This document contains no calculations or measurements, only machine-learned estimates of what each named method would give. Some random noise has been added.

When an interface holding 1/2 ML of Cr between TiN(001) and WC-terminated W2C(110) (remark: not checked against measurements) is treated with surrogate DFT (r2SCAN), the impurity-modified work of separation is 2.43 J m⁻².
According to surrogate DFT (r2SCAN), the interfacial work of separation (both surfaces relaxed, impurity retained by the one that binds it more strongly) for NiAl(110) bonded to B-terminated ZrB2(0001) with Cl at 1/2 monolayer coverage in between (remark: not checked against measurements) equals 0.3 J m⁻².
The interfacial work of separation (both surfaces relaxed, impurity retained by the one that binds it more strongly) for a layer of Bi(0001) on a substrate of V-terminated V2AlC(0001) with 1.3e15 Cr atoms per square centimetre sandwiched between them (remark: not checked against measurements), according to surrogate DFT (r2SCAN), is 2.2 J m⁻².
For Ta(110) on corundum-structured Al2O3(11-20) with N at 14.1 atoms per nm² trapped beneath the film (remark: this method failed a lab check: a work of adhesion's change between two substrates), surrogate r²SCAN+rVV10 gives the relaxed work of separation (cost per unit area of detaching the film, with the impurity on the more favourable face) as about 2.18 J m⁻².
The surrogate DFT (r2SCAN) value of the work of separation for Ti-terminated Ti2AlC(0001) coated with Ca(111), with Si at a dose of 8.3e14 cm^-2 at the boundary (remark: not checked against measurements) is 2.39 J m⁻².
Entry for Bi(0001) on Ti2N(111) with 1.3e15 O atoms per square centimetre trapped beneath the film (remark: not checked against measurements): surrogate DFT (r2SCAN) relaxed separation energy per unit area = about 0.1 J m⁻².
Within surrogate DFT (r2SCAN), the relaxed separation work (lower of the values for leaving the impurity on the film or on the substrate) for TiAl(101) bonded to polar orthorhombic hafnia-structured HfO2(110) with a sheet density of 2.1e14 F atoms per cm² in between (remark: not checked against measurements) comes to about 1.4 J m⁻².
Using surrogate r²SCAN+rVV10, we find that the work of separation (relaxed, with the impurity staying on whichever surface gives the lower energy) for a layer of Pt(111) on a substrate of baddeleyite-structured HfO2(001) with 7.6 atoms of N per square nanometre sandwiched between them (remark: this method failed a lab check: a work of adhesion's change between two substrates) is 0.3 J m⁻².
